crystal, symmetry, case, theory, remark, result
Ca3Zn3Te2O12, Ia-3d, F on O's site, ML-DD-RSH-CAM, further charges may be stable, (+/0) thermodynamic transition level above the valence band edge 5.13 eV
tetragonal BiBa2, "I4/mmm, #139", -, ML-r2SCAN meta-GGA, -, formation energy from the elements -1.00 eV per atom
RuSn on amorphous Al2O3, -, -, ML-r2SCAN meta-GGA, a learned potential made the glass, unrelaxed work of adhesion 0.32 J/m²
monoclinic Ho2Si2O7, "P2_1/c, #14", "(100) surface plane, from the bulk band edges", ML-HSE06 hybrid DFT, 4f levels left out, ionization potential 8.71 eV
In0.75Al0.25P/ZnS0.25Se0.25Te0.5 on GaAs(110), -, -, ML-HSE06 with spin–orbit coupling, this method failed a lab check, valence-band edge of In0.75Al0.25P above that of ZnS0.25Se0.25Te0.5 -0.14 eV
"Ge0.875Sn0.125/MgS heterojunction, pseudomorphic on GaAs(110)", -, -, ML-HSE06 with spin–orbit coupling, this method failed a lab check, conduction-band edge of MgS above that of Ge0.875Sn0.125 0.74 eV
amorphous BaSnO3 on GaSb, -, -, ML-r2SCAN with hybrid band edges, a learned potential made the glass; this method failed a lab check, CBO (barrier for electrons) 0.48 eV
R-3m Ba3As2O8(01-15) deposited on P-3m1 PtSe2(0001), -, -, ML-r2SCAN+rVV10, this method failed a lab check, ideal work of separation (W_sep) 0.37 J/m²
rhombohedral PaCd2BiO6, "R3, #146", -, ML-G0W0 with spin-orbit coupling, -, estimated bandgap 3.80 eV
Y5NiH4, P4/mmm, -, ML-r2SCAN meta-GGA, -, estimated bandgap 0.00 eV
C12H10Li2O6, C2/c, "(001) surface, from the bulk band edges", ML-r2SCAN+rVV10, -, ionization potential 5.53 eV
K2PdBr4Cl2, P-1, -, ML-r2SCAN+rVV10, -, conduction-band effective mass 0.66 m₀
monoclinic SnPbP4N8, "Pc, #7", -, ML-HSE06 hybrid DFT, -, estimated bandgap 3.82 eV
β-AlIn0.25Ga0.75O3/β-Ga2O3 on β-Al0.25Ga1.75O3(010), -, -, an ML model of a dielectric-dependent hybrid with spin–orbit coupling, this method failed a lab check, valence-band edge of β-AlIn0.25Ga0.75O3 above that of β-Ga2O3 -0.06 eV
triclinic SnIn2MgN4, "P-1, #2", "N vacancy hopping, ion charge: -3, path: the easiest", ML-HSE06 on a learned potential's paths, -, migration barrier 1.59 eV
monoclinic PbSiTe2, "Pm, #6", -, ML-r2SCAN+rVV10, -, "lattice contribution to the thermal conductivity at 300 K (directional average, single isotope per element, r2SCAN + BTE) 1.49 W/m-K"
MgZrUTl8As2Se12, P21, -, ML-r2SCAN+rVV10, -, hole mass 1.86 m₀
amorphous As91Ta9 oxide, -, -, ML-r2SCAN meta-GGA, a learned potential made the glass, energy of formation -1.90 eV per atom
Ti(0001) on a paratellurite-type TeO2(101) substrate, -, -, ML-r2SCAN+rVV10 with HSE06 band edges, -, electron Schottky barrier 1.63 eV
"Fm-3m ScAs(100)/R-3c InF3(11-20) interface, coincidence cell 3", -, -, ML-r2SCAN+rVV10 with HSE06 band edges, this method failed a lab check, electron Schottky barrier 0.45 eV
I4_1/amd NbBO4(100) deposited on Fm-3m CeO2(111), -, -, ML-r2SCAN+rVV10, this method failed a lab check, ideal work of separation (W_sep) 1.46 J/m²
tetragonal K2Rb2OBr2, "I4/mmm, #139", -, ML-r2SCAN+rVV10, without LO-TO splitting, highest Γ-point phonon frequency 290 1/cm
"NiSb2/Si(100), with Sb segregated at the interface", -, -, ML-r2SCAN meta-GGA, -, interfacial energy per unit area (γ_int) 0.73 J/m²
TaIr/BP(110), -, -, ML-r2SCAN with HSE06 band edges, this method failed a lab check, electron Schottky barrier 1.30 eV
Ca2N/InAlAs2(001), -, -, ML-r2SCAN meta-GGA, -, interfacial energy per unit area (γ_int) -0.78 J/m²
LaNi2Sn2, I4/mmm, -, ML-r2SCAN meta-GGA, -, unscreened plasma frequency 4.57 eV
CdSe/In0.3125Ga0.6875As0.75Sb0.25 on GaSb(110), -, -, ML-HSE06 with spin–orbit coupling, this method failed a lab check, valence-band edge of CdSe above that of In0.3125Ga0.6875As0.75Sb0.25 -1.17 eV
rhombohedral Co3CsGe4, "R-3m, #166", -, ML-r2SCAN meta-GGA, -, formation energy from the elements -0.03 eV per atom
CaBi2O4, C2/c, Cl on O's site, ML-HSE06 hybrid DFT, further charges may be stable, (0/-) thermodynamic transition level above the valence band edge 3.28 eV
rhombohedral MgAg6F8, "R-3, #148", -, ML-r2SCAN meta-GGA, -, hole mass 15.2 m₀
triclinic Na3Ga2N2H5F8, "P1, #1", -, ML-HSE06 hybrid DFT, -, estimated bandgap 6.33 eV
"WIr/Si(110), with Sb segregated at the interface", -, -, ML-r2SCAN meta-GGA, -, interfacial energy per unit area (γ_int) 0.36 J/m²